Approximate values: calculated results with some random noise added.

Question: For F-43m InAs(100) with a P6₃/mmc YCuO₂(11-22) overlayer, what is the CBO (film relative to the substrate) in approximate r2SCAN+rVV10 with HSE06 band edges? Answer: about 2.1 eV.
We report the approximate r2SCAN+rVV10 with HSE06 band edges VBO (film relative to the substrate) for P63mc InN(11-20) on Ibam Ba2ZnSb2(110) as about -1.56 eV.
Approximate r2SCAN meta-GGA segregation energy from bulk Ge for the GaAs/Ge(110) interface containing Li interstitials (1.46·10¹⁴ at./cm²): 0.05 eV.
Estimated E_seg at the most stable site for scandium in ruthenium at 600 K (approximate r2SCAN meta-GGA): about -0.77 eV.
In this work, the pair binding energy (> 0 is attractive) for neutral defects for the Si_{Hf}–Ba_{Hf} center in monoclinic hafnium oxide (P2₁/c) (remark: the host may rearrange around Ba_Hf–Si_Hf(0); the host may rearrange around Ba_Hf(0)) at the approximate HSE06 hybrid DFT level is 2.5 eV.
